NdSbOS2 (space group P4/nmm); ML-rev-vdW-DF2; E$_{form}$: -1.80 eV atom⁻¹
W$_{3}$Os deposited on a-Al$_{2}$O$_{3}$; ML-r2SCAN meta-GGA (remark: a learned potential made the glass); work per unit area to separate the interface without relaxation: 2.53 J m⁻²
In$_{0.25}$Ga$_{0.75}$As–Al$_{0.5625}$Ga$_{0.4375}$As$_{0.6875}$P$_{0.3125}$ heterointerface (substrate: InP(110)); ML-HSE06 with spin–orbit coupling (remark: this method failed a lab check); valence band offset (In$_{0.25}$Ga$_{0.75}$As relative to Al$_{0.5625}$Ga$_{0.4375}$As$_{0.6875}$P$_{0.3125}$): 0.30 eV
LaYRhIrO6 (space group P21), (100) surface; ML-r2SCAN meta-GGA; specific surface energy: 1.60 J m⁻²
Sb (space group Im-3m), (110) surface; ML-r2SCAN meta-GGA; specific surface energy: 0.30 J m⁻²
CuSrSbOSe$_{2}$ (space group P2$_{1}$/m, monoclinic), substitutional As impurity at the Se site; ML-HSE06 hybrid DFT (remark: further charges may be stable); (-/0) defect level above the top of the valence band: 0.22 eV
Cr(110)/Ga$_{2}$O$_{3}$(0001) (corundum structure) stack; ML-r2SCAN+rVV10 (remark: this method failed a lab check); interface separation energy: 1.77 J m⁻²
LiGe$_{2}$Br$_{5}$(401) (space group C2/m, monoclinic); ML-r2SCAN+rVV10; specific surface energy: 0.18 J m⁻²
ZrPbK$_{2}$S$_{4}$ (space group I422, tetragonal); ML-r2SCAN+rVV10; compression modulus: 40.0 GPa
Y3MgAl (space group Cmcm), (112) surface; ML-r2SCAN meta-GGA; work function Φ: 3.40 eV
AlInF$_{4}$ (space group Cmcm, orthorhombic); ML-r2SCAN meta-GGA; estimated band gap: 3.29 eV
U$_{6}$Y$_{20}$Ac$_{9}$Te$_{5}$ (space group Pmmm, orthorhombic); ML-DFT (PBEsol); G: 26.6 GPa
a-Al-Lu-B-O-N (cation ratio Al:Lu:B = 55:41:4, N/(N+O) = 0.16); ML-r2SCAN with HSE06's shift (remark: a learned potential made the glass; this method failed a lab check); estimated optical gap E$_{opt}$ from Tauc extrapolation: 4.59 eV
RuCo$_{2}$La (space group R$\bar{3}$m, rhombohedral); ML-r2SCAN meta-GGA; estimated band gap: 0.00 eV
Bi$_{2}$RhCoHf$_{2}$ (space group Pm, monoclinic); ML-r2SCAN meta-GGA; compression modulus: 136 GPa
MnLu (space group P4/mmm, tetragonal); ML-r2SCAN meta-GGA; G: 39.9 GPa
AlZr$_{10}$Sb$_{6}$ (space group P$\bar{3}$1m, trigonal), neutral Sb vacancy, Sb-rich conditions; ML-r2SCAN meta-GGA; energy of formation: 3.89 eV
Ti$_{4}$TeGe (space group P$\bar{6}$m2, hexagonal); ML-r2SCAN meta-GGA; G: 58 GPa
Ti3SiC2 on Si(111), with segregated La; ML-r2SCAN meta-GGA; interface energy E$_{int}$: 0.09 J m⁻²
C$_{8}$H$_{16}$O$_{5}$Sn (space group C2/c, monoclinic); ML-r2SCAN+rVV10; m$_{e}$*: 3.1 m_e
NaKCs$_{2}$Te$_{2}$ (space group Ibam, orthorhombic); ML-HSE06 hybrid DFT; estimated band gap: 2.92 eV
amorphous SiO2/HfO2 with an oxide layer of 50% Mo and 50% Sc, at 3.6×10¹⁴ cations/cm²; ML-r2SCAN meta-GGA (remark: a learned potential made the glass; this method failed a lab check; the HfO2 is largely crystalline); V$_{t}$ shift: -0.162 V
BaNa$_{6}$O$_{4}$ (space group P6$_{3}$mc, hexagonal); ML-HSE06 hybrid DFT; electronic dielectric constant: 2.93
Pt$_{3}$Nb (space group P6$_{3}$/mmc, hexagonal); ML-r2SCAN meta-GGA; estimated band gap: 0.00 eV
Pt (space group Fm$\bar{3}$m, cubic), dilute Sc dopant; ML-r2SCAN meta-GGA; E$_{sol}$ relative to the pure solute element: -4.37 eV
La$_{7}$Pd$_{8}$InTe$_{32}$ (space group P1, triclinic); ML-r2SCAN+U; E$_{form}$: -0.84 eV atom⁻¹
Pm-3m ScPt3(110) on Cmce LaOS(110); ML-r2SCAN+rVV10 (remark: this method failed a lab check); work of separation per unit area: 2.00 J m⁻²
a-Zn$_{0.61}$Mg$_{0.17}$Ga$_{0.16}$In$_{0.06}$O$_{x}$; ML-r2SCAN+rVV10 (remark: a learned potential made the glass); ρ: 5.16 g/cm^3
β-Al$_{0.5}$In$_{0.25}$Ga$_{1.25}$O$_{3}$–β-AlIn$_{0.5}$Ga$_{0.5}$O$_{3}$ heterointerface (substrate: β-Ga$_{2}$O$_{3}$(001)); an ML model of a dielectric-dependent hybrid with spin–orbit coupling (remark: this method failed a lab check); valence band offset (β-Al$_{0.5}$In$_{0.25}$Ga$_{1.25}$O$_{3}$ relative to β-AlIn$_{0.5}$Ga$_{0.5}$O$_{3}$): 0.03 eV
Ti4Tl4SnS3O18 (space group P21/m); ML-r2SCAN+U and HSE06; static dielectric constant: 26.3
1L GaS contacted by HfN(100); ML-r2SCAN+rVV10; energy per unit area to separate the interface into unrelaxed slabs: 1.91 J m⁻²
InP covered by a-B$_{0.8}$Hf$_{0.2}$O$_{1.37}$N$_{0.15}$; ML-r2SCAN with hybrid band edges (remark: a learned potential made the glass; this method failed a lab check); conduction-band offset ΔE$_{c}$ (B$_{0.8}$Hf$_{0.2}$O$_{1.37}$N$_{0.15}$ relative to InP): 4.03 eV